Surrogate-model predictions

estimated HSE06 run on carbon (space group Fd-3m), Sn-Bi pair (Sn_{C}–Bi_{C}) finished: binding energy (positive if they attract) (Fermi level at mid-gap) = -1.93 eV
surrogate HSE06 run on IGZO (space group P2/m), Y-Hf pair (Y_{Ga}–Hf_{In}), chemically ordered alloy finished: binding energy (positive if they attract) (between neutral defects) = 0.15 eV
estimated HSE06 run on zinc-blende gallium phosphide, interstitial Sn diffusion, q = +2 finished: migration barrier = 1.39 eV
surrogate HSE06 run on cubic Sc2O3 (space group Ia-3), C on O's site next to Cd on Sc's site finished: binding energy (positive if they attract) (between neutral defects) = 2.98 eV
surrogate HSE06 run on 4H-silicon carbide, C-Au pair (C_{Si}–Au_{Si}) finished: binding energy (positive if they attract) (Au_Si(-1) + C_Si(0) → Au_Si–C_Si(-1)) = 0.42 eV
ML-predicted HSE06 run on α-quartz silica, P-C pair (P_{O}–C_{Si}) finished: binding energy (positive if they attract) (C_Si(+1) + P_O(+2) → C_Si–P_O(+3)) = 3.72 eV
surrogate HSE06 run on periclase (magnesium oxide), Y-Nb pair (Y_{Mg}–Nb_{Mg}) (remark: shallow levels aren't counted) finished: transition level below conduction band (+1/0) = 0.51 eV
ML-estimated HSE06 run on rhombohedral perovskite lanthanum aluminate, Ti-Sr pair (Ti_{Al}–Sr_{La}) (remark: shallow levels aren't counted) finished: transition level above valence band (0/-1) = 4.19 eV